Surrogate-model predictions

Crystal  Theory  Remark  Ideal work of separation [J m⁻²]
Pmmn Ag3Sn(100) on Pnma LaYO3(110)  ML-estimated r2SCAN+rVV10  this method failed a lab check: work of separation  0.9
film of Cu(111) on CaZn₂As₂(0001)  ML-estimated r2SCAN+rVV10  this method failed a lab check: work of separation  1.6
film of Ba₃SiO₅(001) on K₂SnCl₆(100)  ML-estimated r2SCAN+rVV10  -  0.6
film of Mg(0001) on K₂Pt(110)  ML-estimated r2SCAN+rVV10  this method failed a lab check: work of separation  1.1
film of Ga(001) on Co₂MnSi(111)  ML-estimated r2SCAN+rVV10  -  3.6
Pnnm RuP2(101) on F-43m AlSb(110)  ML-estimated r2SCAN+rVV10  -  1.6
film of Cd(101̄1) on cubic NbN(100)  ML-estimated r2SCAN+rVV10  -  1.1
Ta(110) on RhSi(110) (FeSi structure)  ML-estimated r2SCAN+rVV10  this method has passed no lab check, and failed one on pairs that react  4.2
Cd(0001) on WC-terminated W₂C(110) (ζ-Fe2N structure)  ML-estimated r2SCAN+rVV10  this method has passed no lab check, and failed one on pairs that react  2.1
film of TiAl(001) on ScPO₄(110)  ML-estimated r2SCAN+rVV10  this method failed a lab check: work of separation  1.8
film of NiTe₂(0001) on V₃Si(110)  ML-estimated r2SCAN+rVV10  -  3.1
film of Au(100) on Lu₂O₃(110)  ML-estimated r2SCAN+rVV10  this method failed a lab check: work of separation  1.1
film of YGe₃(010) on NiSb₂(110)  ML-estimated r2SCAN+rVV10  -  2.5
I4/mcm CoSn2(101) on Cmcm NiB(111)  ML-estimated r2SCAN+rVV10  -  1.9
Rh(001) on KCl(001) (rock salt structure)  ML-estimated r2SCAN+rVV10  this method failed a lab check: a work of adhesion's change between two substrates  0.6
W(110) on TiSi2(001) (C49 structure)  ML-estimated r2SCAN+rVV10  this method has passed no lab check, and failed one on pairs that react  4.3
P63/mmc Re(10-11) on P3221 SiO2(10-10)  ML-estimated r2SCAN+rVV10  this method failed a lab check: work of separation  2.8
film of TaSi₂(101̄0) on NbRh₃(110)  ML-estimated r2SCAN+rVV10  -  5.3
F-43m GaN(111)B on P63/mmc WS2(0001)  ML-estimated r2SCAN+rVV10  -  0.5
film of MgSb₂O₆(001) on Na₂PtO₂(001)  ML-estimated r2SCAN+rVV10  -  1.6
P-3m1 CaMg2Bi2(0001) on P-62m CaAgAs(10-10)  ML-estimated r2SCAN+rVV10  -  1.2
Pm-3m BaSnO3(110) on Fm-3m YN(100)  ML-estimated r2SCAN+rVV10  -  1.3
film of Cr₃C(011) on ZrGe(110)  ML-estimated r2SCAN+rVV10  -  3.9
film of MnPt(001) on SrPd₂(100)  ML-estimated r2SCAN+rVV10  -  3.1
I4/mmm SrGa4(101) on I-4 Zr3Te(101)  ML-estimated r2SCAN+rVV10  -  2.5
film of CoSn(101̄0) on ScPt(110)  ML-estimated r2SCAN+rVV10  -  2.6
Pnma Ni2Si(001) on I4/mmm BaO2(001)  ML-estimated r2SCAN+rVV10  this method failed a lab check: work of separation  3.4
film of Cu₃PSe₄(010) on Cu₂MgSiSe₄(010)  ML-estimated r2SCAN+rVV10  -  0.7
film of LaCu₂(0001) on CoSi₂(110)  ML-estimated r2SCAN+rVV10  -  3
film of Nb₂Se(001) on InGaO₃(101̄2)  ML-estimated r2SCAN+rVV10  this method failed a lab check: work of separation  1.6
film of HfIr₃(100) on Si₃Ge(110) [diamond structure (100)]  ML-estimated r2SCAN+rVV10  this method failed a lab check: work of separation  5.3
NiAl(110) on SiO₂(101) (α-cristobalite structure)  ML-estimated r2SCAN+rVV10  this method failed a lab check: a work of adhesion's change between two substrates  0.2